Estimates for ideal, clean interfaces

## Pm-3m TmIn3(110) on R-3m B6As(10-11)
ML-predicted r²SCAN+rVV10 results
remark: this method failed a lab check: work of separation
W_sep: 2.66 J m-2

## film of TaRu (101) on AgAlTe2 (101)
ML-predicted r²SCAN+rVV10 results
remark: this method failed a lab check: work of separation
W_sep: 1.94 J m-2

## film of MnGa (001) on Zr5Si3 (10-10)
ML-predicted r²SCAN+rVV10 results
W_sep: 3.79 J m-2

## film of Ag (100) on CuAu (110)
ML-predicted r²SCAN+rVV10 results
W_sep: 2.46 J m-2

## I4/mmm MoSi2(001) on Pm-3m K3OI(100)
ML-predicted r²SCAN+rVV10 results
remark: this method failed a lab check: work of separation
W_sep: 1.56 J m-2

## F-43m InAs(111)A on R3m Sb2TeSe2(0001)
ML-predicted r²SCAN+rVV10 results
W_sep: 0.25 J m-2

## film of Ni2Si (100) on Th (100)
ML-predicted r²SCAN+rVV10 results
W_sep: 3.93 J m-2

## Fm-3m Co2FeAl(111) on R-3m RbTmO2(0001)
ML-predicted r²SCAN+rVV10 results
remark: this method failed a lab check: work of separation
W_sep: 0.42 J m-2

## film of ZrRu (100) on Pd3S (001)
ML-predicted r²SCAN+rVV10 results
W_sep: 4.64 J m-2

## Sr-ended SrZrO3 (101)/In (101) interface
ML-predicted r²SCAN+rVV10 results
remark: this method failed a lab check: a work of adhesion's change between two substrates
W_sep: 0.72 J m-2

## K-ended KMgF3 (001)/Pt3Sn (111) interface
ML-predicted r²SCAN+rVV10 results
remark: this method failed a lab check: a work of adhesion's change between two substrates
W_sep: 0.39 J m-2

## film of RuAl (110) on BaSb2O6 (10-11)
ML-predicted r²SCAN+rVV10 results
remark: this method failed a lab check: work of separation
W_sep: 2.11 J m-2

## Pt(001) on Mo2C(111) (ζ-Fe2N structure)
ML-predicted r²SCAN+rVV10 results
remark: this method has passed no lab check, and failed one on pairs that react
W_sep: 4.51 J m-2

## Imm2 Cu2GeTe3(010) on I41/amd BaCu2O2(001)
ML-predicted r²SCAN+rVV10 results
remark: this method failed a lab check: work of separation
W_sep: 0.82 J m-2

## C2/m TiO(20-1) on Pm-3m MgPd(100)
ML-predicted r²SCAN+rVV10 results
W_sep: 2.68 J m-2

## film of Ta (110) on LiZnP (110)
ML-predicted r²SCAN+rVV10 results
remark: this method failed a lab check: work of separation
W_sep: 2.64 J m-2

## LiF (110)/Cu (001) interface
ML-predicted r²SCAN+rVV10 results
remark: this method failed a lab check: a work of adhesion's change between two substrates
W_sep: 0.56 J m-2

## film of tetragonal BaTiO3 (100) on cubic PbTiO3 (100)
ML-predicted r²SCAN+rVV10 results
W_sep: 2.45 J m-2

## film of InAs (100) on BiOF (001)
ML-predicted r²SCAN+rVV10 results
W_sep: 0.43 J m-2

## film of Ti (10-10) on trigonal La2O3 (01-11)
ML-predicted r²SCAN+rVV10 results
remark: this method failed a lab check: work of separation
W_sep: 1.99 J m-2

## R-3m B13C2(01-12) on Pm-3m NiAl(110)
ML-predicted r²SCAN+rVV10 results
W_sep: 3.11 J m-2

## film of Ti2C (111) on TiGe2 (010)
ML-predicted r²SCAN+rVV10 results
W_sep: 4.12 J m-2

## film of YZn (110) on InTaO4 (010)
ML-predicted r²SCAN+rVV10 results
remark: this method failed a lab check: work of separation
W_sep: 2.75 J m-2

## film of CoSn2 (101) on Ta5Si3 (211)
ML-predicted r²SCAN+rVV10 results
W_sep: 2.57 J m-2

## film of V2Se9 (110) on ilmenite-type CaSnO3 (01-12)
ML-predicted r²SCAN+rVV10 results
W_sep: 0.83 J m-2

## P-3m1 Ti2O(0001) on Pm-3m LaB6(111)
ML-predicted r²SCAN+rVV10 results
W_sep: 4.09 J m-2

## Fd-3m LaMg2(111) on P63/mmc Dy(0001)
ML-predicted r²SCAN+rVV10 results
W_sep: 1.96 J m-2

## MgAl2O4 (001)/Ba (110) interface
ML-predicted r²SCAN+rVV10 results
remark: this method failed a lab check: a work of adhesion's change between two substrates
W_sep: 0.5 J m-2

## film of CuS (0001) on Co2B (101)
ML-predicted r²SCAN+rVV10 results
W_sep: 2.48 J m-2

## Fd-3m NdMg2(110) on R-3m TlBiS2(10-14)
ML-predicted r²SCAN+rVV10 results
remark: this method failed a lab check: work of separation
W_sep: 1.99 J m-2

## film of YAg (100) on Zr (10-10)
ML-predicted r²SCAN+rVV10 results
W_sep: 2.65 J m-2

## Si-ended RuSi (111)/Fe (110) interface
ML-predicted r²SCAN+rVV10 results
remark: this method has passed no lab check, and failed one on pairs that react
W_sep: 3.92 J m-2